ML-r2SCAN+rVV10 with HSE06 band edges predicts that a film of ZrN (100) on NdScO3 (001) (remark: this method failed a lab check; 4f levels left out) has a Schottky barrier to the conduction band of 1.77 eV.
ML-r2SCAN+rVV10 with HSE06 band edges predicts that a film of Mo3B2 (100) on GdNbO4 (110), coincidence cell 3 (remark: this method failed a lab check; 4f levels left out) has a Schottky barrier to the conduction band of 1.26 eV.
ML-r2SCAN+rVV10 with HSE06 band edges gives P63/mmc Mo2GaC(0001) on F-43m ZnS(110) (remark: this method failed a lab check) a Schottky barrier to the conduction band of 0.88 eV.
ML-r2SCAN+rVV10 with HSE06 band edges gives a film of PrHg (100) on Sb2Te3 (0001) (remark: this method failed a lab check; 4f levels left out) a Schottky barrier to the conduction band of -0.20 eV.
ML-r2SCAN+rVV10 with HSE06 band edges predicts that a film of HfGe2 (010) on MgB9N (0001) (remark: this method failed a lab check) has a Schottky barrier to the conduction band of 0.93 eV.
ML-r2SCAN+rVV10 with HSE06 band edges predicts that P63/mmc AuSn(10-11) on Pmn21 Cu2ZnSiS4(010) (remark: this method failed a lab check) has a Schottky barrier to the conduction band of 1.47 eV.
ML-r2SCAN+rVV10 with HSE06 band edges predicts that a film of LaSe (100) on orthorhombic SrZrO3 (010) (remark: this method failed a lab check) has a Schottky barrier to the conduction band of 0.35 eV.
ML-r2SCAN+rVV10 with HSE06 band edges gives a film of Nb5Ge3 (101) on La2Sn2O7 (100) (remark: this method failed a lab check) a Schottky barrier to the conduction band of 0.48 eV.